Estimated by a model fitted to DFT

| Compound | Functional | Remark | Work of separation [J/m²] |
|---|---|---|---|
| Tl(0001) bonded to KMgF3(110) (cubic perovskite structure) | ML-r2SCAN+rVV10 | this method failed a lab check: a work of adhesion's change between two substrates | 0.35 |
| LaSn3(100)/HfW2(100) interface | ML-r2SCAN+rVV10 | - | 3.5 |
| FeNi3(100)/Pt(111) interface | ML-r2SCAN+rVV10 | - | 5.29 |
| Ni2Si(001)/MgCN2(11-20) interface | ML-r2SCAN+rVV10 | this method failed a lab check: work of separation | 0.99 |
| ThIr5(11-21)/Li2ZrF6(10-11) interface | ML-r2SCAN+rVV10 | this method failed a lab check: work of separation | 0.74 |
| Fm-3m Ni(110) on C2/c BiVO4(110) | ML-r2SCAN+rVV10 | this method failed a lab check: work of separation | 1.43 |
| Mo3Si(100)/Si3Ge(110) [diamond structure (100)] interface | ML-r2SCAN+rVV10 | this method failed a lab check: work of separation | 3.93 |
| Cu(001) bonded to GeO2(101) (rutile structure) | ML-r2SCAN+rVV10 | this method failed a lab check: a work of adhesion's change between two substrates | 1.68 |
| P4132 Ta3Al2C(100) on I4/mmm Bi2O2Se(112) | ML-r2SCAN+rVV10 | this method failed a lab check: work of separation | 2.81 |
| P63/mmc Tm(10-10) on Pnma SrNbO3(010) | ML-r2SCAN+rVV10 | - | 2.85 |
| Zr5Ge3(10-10)/ScSe(100) interface | ML-r2SCAN+rVV10 | - | 1.91 |
| Nb3Si(110)/TbHg(110) interface | ML-r2SCAN+rVV10 | - | 3.05 |
| LaSb(100)/TiGa3(001) interface | ML-r2SCAN+rVV10 | - | 1.54 |
| tetragonal GeO2(100)/ScTaO4(110) interface | ML-r2SCAN+rVV10 | - | 1.51 |
| Pm-3m TbMg(111) on Fm-3m Al(111) | ML-r2SCAN+rVV10 | - | 2.09 |
| Y4C5(010)/AcH2(111) interface | ML-r2SCAN+rVV10 | - | 1.76 |
| Pd(111) bonded to Si-terminated CoSi(111) (FeSi structure) | ML-r2SCAN+rVV10 | this method has passed no lab check, and failed one on pairs that react | 3.98 |
| Nb(110)/VN(100) interface | ML-r2SCAN+rVV10 | - | 3.2 |
| Pd(001) bonded to PdSi(111) (MnP structure) | ML-r2SCAN+rVV10 | this method has passed no lab check, and failed one on pairs that react | 4.05 |
| YGe(001)/Pd2B(101) interface | ML-r2SCAN+rVV10 | - | 2.54 |
| Cu(100)/InP(110) interface | ML-r2SCAN+rVV10 | this method failed a lab check: work of separation | 1.73 |
| P213 PdGa(110) on Fm-3m Ag(110) | ML-r2SCAN+rVV10 | - | 2.29 |
| YCo5(10-10)/Er2O2Se(01-11) interface | ML-r2SCAN+rVV10 | this method failed a lab check: work of separation | 1.84 |
| ZrS(001)/NbTe2(10-1) interface | ML-r2SCAN+rVV10 | - | 0.59 |